{"formula": "amorphous PSeS (atomic ratio P:Se:S = 41:51:8)", "xc": "ML-r²SCAN+rVV10", "remark": "a learned potential made the glass", "density ρ [g/cc]": 3.5}
{"formula": "amorphous Si79Al21 oxynitride with 14% N", "xc": "ML-r²SCAN+rVV10", "remark": "a learned potential made the glass", "density ρ [g/cc]": 2.5}
{"formula": "amorphous PTeS (atomic ratio P:Te:S = 8:20:72)", "xc": "ML-r²SCAN+rVV10", "remark": "a learned potential made the glass", "density ρ [g/cc]": 3.0}
{"formula": "amorphous Si–La–Zr–O–N (23.5 at.% Si, 12.5 at.% La, 3.1 at.% Zr, 38.3 at.% O and 22.5 at.% N)", "xc": "ML-r²SCAN+rVV10", "remark": "a learned potential made the glass", "density ρ [g/cc]": 4.4}
{"formula": "amorphous FeMoB (atomic ratio Fe:Mo:B = 69:12:19)", "xc": "ML-DFT-r2SCAN", "remark": "a learned potential made the glass", "density ρ [g/cc]": 7.8}
{"formula": "amorphous FeBP (atomic ratio Fe:B:P = 49:38:13)", "xc": "ML-DFT-r2SCAN", "remark": "a learned potential made the glass", "density ρ [g/cc]": 6.3}
{"formula": "amorphous NaSnCaS (atomic ratio Na:Sn:Ca:S = 60:19:4:17)", "xc": "ML-r²SCAN+rVV10", "remark": "a learned potential made the glass", "density ρ [g/cc]": 3.3}
{"formula": "amorphous Si–B–Ga–O–N (34.5 at.% Si, 3.7 at.% B, 2.9 at.% Ga, 19.5 at.% O and 39.5 at.% N)", "xc": "ML-r²SCAN+rVV10", "remark": "a learned potential made the glass", "density ρ [g/cc]": 2.9}